Estimated by a model fitted to DFT

[estimated HSE06] theta-aluminum oxide, Ge–Te defect pair (Ge_{Al}–Te_{O}) (remark: shallow levels aren't counted): transition level above valence band (+1/-1) = 5.03 eV
[estimated HSE06] wurtzite aluminum nitride, N–Ni defect pair (N_{i}–Ni_{i}) (remark: shallow levels aren't counted): transition level above valence band (+2/+1) = 1.01 eV